Machine-learning estimates, not calculations

monoclinic HfO2 (space group P21/c), pair made of interstitial O and interstitial Hf / surrogate HSE06 (remark: shallow levels aren't counted) / transition level above valence band (+4/+2) 1.28 eV
GaN, pair made of interstitial Cr and B at the Ga position / ML-predicted HSE06 (remark: shallow levels aren't counted) / transition level above valence band (+3/+2) 0.64 eV
h-BN (space group P63/mmc), Se on N's site next to interstitial F / ML-predicted HSE06 (remark: shallow levels aren't counted) / transition level above valence band (+2/0) 0.12 eV
α-quartz SiO2, pair made of a Si vacancy and Al at the Si position / ML-HSE06 (remark: shallow levels aren't counted) / transition level above valence band (+1/0) 0.8 eV
Ge, pair made of a substitutional Mg dopant and a substitutional Al dopant / ML-predicted HSE06 (remark: shallow levels aren't counted) / transition level above valence band (-1/-2) 0.3 eV
cubic Y2O3 (space group Ia-3), Fe on Y's site next to a vacancy of Y / surrogate HSE06 (remark: shallow levels aren't counted) / transition level above valence band (-3/-4) 4.06 eV
ZnO, pair made of interstitial Li and interstitial Cu / surrogate HSE06 (remark: shallow levels aren't counted) / transition level above valence band (+3/+2) 0.38 eV
CuAu-I ordered InGaAs2 (space group P-4m2), Li on In's site next to interstitial Cl, an ordered alloy / surrogate HSE06 (remark: shallow levels aren't counted) / transition level above valence band (+1/0) 0.02 eV
ZnTe, pair made of S at the Te position and Cl at the Te position / estimated HSE06 (remark: shallow levels aren't counted) / transition level above valence band (+1/-1) 1.77 eV
InP, pair made of C at the P position and Be at the In position / estimated HSE06 (remark: shallow levels aren't counted) / transition level above valence band (+2/+1) 0.24 eV
AlN, pair made of W at the Al position and La at the Al position / ML-HSE06 (remark: shallow levels aren't counted) / transition level above valence band (-1/-2) 5.36 eV
beta-Ga2O3 (space group C2/m), pair made of Na at the Ga position and Be at the Ga position / surrogate HSE06 (remark: shallow levels aren't counted) / transition level above valence band (-2/-3) 2.32 eV
monoclinic ZrO2 (space group P21/c), pair made of interstitial Cu and Ga at the Zr position / ML-HSE06 (remark: shallow levels aren't counted) / transition level above valence band (0/-2) 4.76 eV
4H-SiC, pair made of Re at the C position and Pd at the C position / ML-predicted HSE06 (remark: shallow levels aren't counted) / transition level above valence band (+3/+2) 0.76 eV
CdTe, pair made of a Te vacancy and Y at the Cd position / ML-HSE06 (remark: shallow levels aren't counted) / transition level above valence band (+1/0) 1.46 eV
Cu2O (space group Pn-3m), pair made of Nb at the Cu position and Ba at the Cu position / ML-HSE06 (remark: shallow levels aren't counted) / transition level above valence band (+3/+2) 0.64 eV
2H-WSe2 (space group P63/mmc), pair made of Sc at the W position and Be at the W position / ML-predicted HSE06 (remark: shallow levels aren't counted) / transition level above valence band (+1/0) 0.05 eV
diamond (C), pair made of interstitial Cr and a substitutional P dopant / ML-HSE06 (remark: shallow levels aren't counted) / transition level above valence band (+2/+1) 2.23 eV
sinoite (Si2N2O), pair made of interstitial Mn and As at the N position / ML-HSE06 (remark: shallow levels aren't counted) / transition level above valence band (+2/+1) 1.86 eV
sapphire (Al2O3), pair made of P at the Al position and La at the Al position / estimated HSE06 (remark: shallow levels aren't counted) / transition level above valence band (0/-2) 6.03 eV
fluorite CaF2, pair made of interstitial Ni and B at the Ca position / ML-HSE06 (remark: shallow levels aren't counted) / transition level above valence band (+2/+1) 4.35 eV
2H-MoS2, pair made of Ti at the Mo position and Al at the Mo position / ML-estimated HSE06 (remark: shallow levels aren't counted) / transition level above valence band (-1/-2) 0.42 eV
cubic BAs, pair made of interstitial Na and W at the B position / ML-predicted HSE06 (remark: shallow levels aren't counted) / transition level above valence band (+1/0) 1.61 eV
MgO, pair made of Se at the O position and B at the Mg position / ML-estimated HSE06 (remark: shallow levels aren't counted) / transition level above valence band (+4/+3) 0.18 eV
bixbyite In2O3 (space group Ia-3), pair made of interstitial Mn and Sn at the In position / estimated HSE06 (remark: shallow levels aren't counted) / transition level above valence band (+2/+1) 2.19 eV
zincblende ZnS (space group F-43m), pair made of interstitial Zn and interstitial Mn / surrogate HSE06 (remark: shallow levels aren't counted) / transition level above valence band (0/-1) 3.32 eV
rutile SnO2 (space group P42/mnm), Ge on Sn's site next to Y on Sn's site / ML-estimated HSE06 (remark: shallow levels aren't counted) / transition level above valence band (+1/0) 0.44 eV
wurtzite BeO (space group P63mc), Ca on Be's site next to Ga on Be's site / ML-estimated HSE06 (remark: shallow levels aren't counted) / transition level above valence band (+1/-1) 7.1 eV
Si, pair made of a substitutional Zn dopant and a substitutional Pd dopant / ML-HSE06 (remark: shallow levels aren't counted) / transition level above valence band (0/-1) 0.93 eV
alpha-SnO (space group P4/nmm), pair made of interstitial Cu and Re at the Sn position / estimated HSE06 (remark: shallow levels aren't counted) / transition level above valence band (+3/+2) 0.07 eV
zircon (ZrSiO4), pair made of P at the O position and Mo at the Zr position / ML-predicted HSE06 (remark: shallow levels aren't counted) / transition level above valence band (+3/+2) 1.89 eV
fluorite CeO2, pair made of interstitial F and Ag at the Ce position / ML-HSE06 (remark: shallow levels aren't counted) / transition level above valence band (-1/-2) 1.08 eV